Machine-learning estimates, not calculations

Crystal & Functional & Work of separation [J/m²] \\
\hline
cubic NbN(100)/hexagonal Pt$_{2}$Ge(10$\bar{1}$0) interface & estimated r²SCAN+rVV10 & 2.36 \\